Estimates, from a fitted model

For each compound: ML-estimated band gap energy [eV]; ML-estimated shear modulus [GPa]
Pb0.92Sr0.08Se, 0.36 26
AgSnKS3, 2.21 12
Na0.4K0.6Br, 6.90 9
Ca2.54Sn0.46O4, 4.72 66
LiZn0.96Mg0.04N, 2.01 90
K3Sc3Te9Pb2O26, 3.55 22
Co2TeO2, 1.18 43
NdEu3IO4, 1.74 35
NbYbS4, 1.89 29
Lu2Li4Te5, 1.56 21
K2Sr0.9Ca0.1Ta2O7, 3.82 65
La0.9Sc0.1HO, 3.43 45
AgAs2, 0.76 23
Al0.9Ga0.1As0.5Sb0.5, 1.58 36
Y4N2O3, 2.95 73
CoGdO3, 1.27 90